1L Sb₂Te₃ contacted by TiN(110)
functional: ML-r²SCAN+rVV10 with HSE06 band edges
remark: this method failed a lab check
barrier height Φ_Bn: -0.36 eV

monolayer SnSe2 on HfTe2
functional: ML-r²SCAN+rVV10 with HSE06 band edges
remark: this method failed a lab check
barrier height Φ_Bn: 0.21 eV

1L ZrNCl contacted by In(001)
functional: ML-r²SCAN+rVV10 with HSE06 band edges
remark: this method failed a lab check
barrier height Φ_Bn: 0.18 eV

monolayer WSSe (Se side down) on TiN(100)
functional: ML-r²SCAN+rVV10 with HSE06 band edges
remark: this method failed a lab check
barrier height Φ_Bn: 0.27 eV

1L GeS contacted by IrTe₂
functional: ML-r²SCAN+rVV10 with HSE06 band edges
remark: this method failed a lab check
barrier height Φ_Bn: 1.69 eV

1L GaS contacted by Ir(111)
functional: ML-r²SCAN+rVV10 with HSE06 band edges
remark: this method failed a lab check
barrier height Φ_Bn: 0.92 eV

1L InSe contacted by TaN(100)
functional: ML-r²SCAN+rVV10 with HSE06 band edges
remark: this method failed a lab check
barrier height Φ_Bn: 0.59 eV

1L WS₂ contacted by CuZn(110)
functional: ML-r²SCAN+rVV10 with HSE06 band edges
remark: this method failed a lab check
barrier height Φ_Bn: 0.56 eV